Estimated by a model fitted to DFT

{"compound": "HfO2", "space_group": "Pca21", "system": "Mn on Hf's site next to interstitial N", "method": "surrogate HSE06 hybrid DFT", "remark": "shallow levels aren't counted", "transition level above valence band (+4/+2) [eV]": 0.98}
{"compound": "α-quartz SiO2", "space_group": "P3221", "system": "C on O's site next to interstitial O", "method": "ML-predicted HSE06 hybrid DFT", "remark": "shallow levels aren't counted", "transition level above valence band (-2/-4) [eV]": 7.21}